Output of a DFT surrogate for real and hypothetical materials (not calculations)

(101) PTeCl surface (Pnma, no. 62) by ML-r2SCAN+rVV10 -> VBM depth below vacuum 5.82 eV
(10-11) InTe(PO4)3 surface (P3_112, no. 151) by ML-r2SCAN -> VBM depth below vacuum 7.52 eV
Ag2CdIn2S5 (C2221), (110) surface by ML-r2SCAN -> VBM depth below vacuum 6.05 eV
(201) BaHfCl6 surface (C2/c, no. 15) by ML-r2SCAN+rVV10 -> VBM depth below vacuum 7.88 eV
Ra2LaBS5 (I4/mcm), (111) surface by ML-r2SCAN -> VBM depth below vacuum 4.68 eV
(0001) GaTe surface (R-3m, no. 166) by ML-r2SCAN+rVV10 -> VBM depth below vacuum 5.04 eV
(110) Sr3In2Pt3O12 surface (Ia-3d, no. 230) by ML-r2SCAN -> VBM depth below vacuum 4.36 eV
(001) Ba2LuZrHO5 surface (Cm, no. 8) by ML-r2SCAN -> VBM depth below vacuum 4.06 eV
(100) Mg6Te5Se surface (I-43m, no. 217) by ML-r2SCAN+rVV10 -> VBM depth below vacuum 5.94 eV
(101) BaLa2PdO5 surface (P4/mbm, no. 127) by ML-r2SCAN -> VBM depth below vacuum 3.83 eV
(20-1) Sc2HfO5 surface (C2/c, no. 15) by ML-r2SCAN -> VBM depth below vacuum 6.84 eV
(10-2) HgSO4 surface (P2_1/c, no. 14) by ML-r2SCAN+U -> VBM depth below vacuum 8.07 eV
Si3C2SO (Pbcn), (010) surface by ML-r2SCAN+rVV10 -> VBM depth below vacuum 6.29 eV
(001) ordered TcSe1.5Te0.5 surface (P-1, no. 2) by ML-r2SCAN+rVV10 -> VBM depth below vacuum 5.18 eV
(10-14) CaCdS2 surface (R-3m, no. 166) by ML-r2SCAN+rVV10 -> VBM depth below vacuum 5.23 eV
(11-20) Tl2AgAl3Si3O12 surface (P3, no. 143) by ML-r2SCAN -> VBM depth below vacuum 6.12 eV